# Predictions of a model fitted to DFT for possibly hypothetical materials

| compound | theory | remark | dens. [g/cm3] |
|---|---|---|---|
| a-Hf0.41La0.33Al0.26O1.71 | ML-r2SCAN+rVV10 | a learned potential made the glass | 6.93 |